formula; space group; case; functional; cutoff frequency for 90% of the phonon heat transport [cm⁻¹]
K2MgHfO4; P2/m, monoclinic; absolute temperature 300 K; ML-r2SCAN meta-GGA; 251
Ba9Mg2Sc7HN14; Pmn21, orthorhombic; absolute temperature 300 K; ML-r2SCAN meta-GGA; 279
Sc4O5S; P3m1, trigonal; absolute temperature 300 K; ML-r2SCAN+rVV10; 274
SmSbO3; Pnma, orthorhombic; absolute temperature 300 K; ML-r2SCAN+rVV10; 188
MgSnAsP; I212121, orthorhombic; absolute temperature 300 K; ML-r2SCAN meta-GGA; 88
C14H11BrN2O4; P-1; at 300 K; ML-r2SCAN+rVV10; 156
Ba4Sr6Ca2CrS14; P1, triclinic; absolute temperature 300 K; ML-r2SCAN+rVV10; 96
Lu3ONS2; C2/m, monoclinic; absolute temperature 300 K; ML-r2SCAN meta-GGA; 117
In5As3Te3; Pmm2, orthorhombic; absolute temperature 300 K; ML-r2SCAN+rVV10; 78
RaYAgTe2Se; Cmcm; at 300 K; ML-r2SCAN+rVV10; 85
Hf2TiN4; Cmcm, orthorhombic; absolute temperature 300 K; ML-r2SCAN meta-GGA; 273
stannite-type copper magnesium tin selenide; -; absolute temperature 300 K; ML-r2SCAN meta-GGA; 66